formula, symmetry, theory, shear modulus G [GPa]
HfBTe₂S, "P3̄1m, no. 162", ML-r2SCAN+rVV10, 23
NdLaLiSbO₆, "P1̄, no. 2", ML-r2SCAN, 57
HgBa₂Se₂, "P4₂/mcm, no. 132", ML-r2SCAN+rVV10, 15
Cu₂Cd₃TiMgS₇, "P4̄2m, no. 111", ML-r2SCAN, 18